Ce2S3 in Pnma, Ce and S on each other's sites, charge: 0 | ML-r²SCAN | defect formation energy E_form of a closely spaced antisite pair 7.16 eV
ScGe in Cmcm, Ge and Sc on each other's sites, charge: 0 | ML-r²SCAN | defect formation energy E_form of a closely spaced antisite pair 4.85 eV
Ba3Ni7Al2 in R-3m, Ni and Al on each other's sites, charge: 0 | ML-r²SCAN | defect formation energy E_form of a closely spaced antisite pair 0.99 eV
VNi5Rh6 in Immm, no. 71, Rh/V site exchange, charge: 0 | ML-r²SCAN | defect formation energy E_form of a closely spaced antisite pair 0.18 eV
Y8Sc23TcO48 in P2, no. 3, Y/Tc site exchange, charge: 0 | ML-r²SCAN | defect formation energy E_form of a closely spaced antisite pair 1.71 eV
Ni5Mo7O26 in P2, Ni and Mo on each other's sites, charge: 0 | ML-r²SCAN | defect formation energy E_form of a closely spaced antisite pair 3.11 eV
Zr3Ge in I-4, no. 82, Ge/Zr site exchange, charge: 0 | ML-r²SCAN | defect formation energy E_form of a closely spaced antisite pair 2.68 eV
Ba2SiN in Cmcm, no. 63, Ba/Si site exchange, charge: 0 | ML-r²SCAN | defect formation energy E_form of a closely spaced antisite pair 3.51 eV
Hf10Ga3C6 in Pm, no. 6, Ga/C site exchange, charge: 0 | ML-r²SCAN | defect formation energy E_form of a closely spaced antisite pair 3.60 eV
nickel(II) chromite (NiCr2O4) in Ima2, no. 46, Cr/Ni site exchange, charge: 0 | ML-r2SCAN+U | defect formation energy E_form of a closely spaced antisite pair 1.48 eV
Y4Ga2N in I4/mmm, Y and Ga on each other's sites, charge: 0 | ML-r²SCAN | defect formation energy E_form of a closely spaced antisite pair 3.69 eV
Sc2Se2S in P6_3/mmc, no. 194, Se/S site exchange, charge: 0 | ML-r²SCAN | defect formation energy E_form of a closely spaced antisite pair 0.00 eV